Surrogate-model predictions

We ran surrogate r²SCAN+rVV10 on cubic LiCl(100) on a SiO2(100) (I-42d) substrate and found that its work of separation (WoS) is 1 J/m^2.

When the CuPd(110)–TiO2(100) (rutile type) interface is calculated with surrogate r²SCAN+rVV10 (remark: this method failed a lab check: a work of adhesion's change between two substrates), the interfacial cleavage energy is 0.8 J/m^2.

When P63/mmc Ti2AlC(0001) on Fd-3m LaNi2(111) is calculated with surrogate r²SCAN+rVV10, the work of separation (WoS) is 2.9 J/m^2.

We ran surrogate r²SCAN+rVV10 on tetragonal Dy2O2Te(101) on a trigonal La2O3(0001) substrate and found that its work of separation (WoS) is 1.1 J/m^2.

We ran surrogate r²SCAN+rVV10 on TaN(10-10) (P-62m) on an antiperovskite K3OI(110) substrate (remark: this method failed a lab check: work of separation) and found that its work of separation (WoS) is 0.6 J/m^2.

We ran surrogate r²SCAN+rVV10 on hexagonal NbAu2(10-10) on a tetragonal CuGaSe2(101) substrate (remark: this method failed a lab check: work of separation) and found that its work of separation (WoS) is 2.3 J/m^2.

When cubic RhSi(111) on a MAX-phase Zr2InN(0001) substrate is calculated with surrogate r²SCAN+rVV10, the work of separation (WoS) is 5 J/m^2.

When tetragonal BaS3(100) on an orthorhombic Cs2P3(001) substrate is calculated with surrogate r²SCAN+rVV10, the work of separation (WoS) is 0.4 J/m^2.

When cubic BP(111)B on a wurtz-stannite Cu2HgSiS4(010) substrate is calculated with surrogate r²SCAN+rVV10, the work of separation (WoS) is 0.7 J/m^2.

When Pm-3n W(100) on P21/c Pd7Se2(001) is calculated with surrogate r²SCAN+rVV10, the work of separation (WoS) is 4.1 J/m^2.

We ran surrogate r²SCAN+rVV10 on orthorhombic Sr3P4(010) on a trigonal BaMg2P2(0001) substrate and found that its work of separation (WoS) is 0.7 J/m^2.

We ran surrogate r²SCAN+rVV10 on hexagonal perovskite Ba5Ta4O15(0001) on a loellingite FeAs2(001) substrate and found that its work of separation (WoS) is 1 J/m^2.